Estimated by a model fitted to DFT

Formula & Case & Method & Result \\
\hline
monoclinic HfO2 & N_O-N_O complex & estimated HSE06 & energy released by the reaction N_O(-1) + N_O(+2) → N_O–N_O(+1) 2.34 eV \\
4H-SiC & substitutional Te on the Si site adjacent to interstitial N & estimated HSE06 & energy released by the reaction Te_Si(+2) + N_i(0) → Te_Si–N_i(+2) -0.18 eV \\